Rough figures, taken from calculations and perturbed at random

[approximate HSE06] wurtzite GaN (space group P63mc), 1NN complex of Ge on the Ga sublattice with the H interstitial: binding energy (positive if they attract) (Ge_Ga(+1) + H_i(-1) → Ge_Ga–H_i(0)) = 0.76 eV
[approximate HSE06] β-Ga2O3, 1NN complex of the Li_i defect with a single C atom replacing O: binding energy for C_O(-2) + Li_i(+1) → C_O–Li_i(-1) = 1.09 eV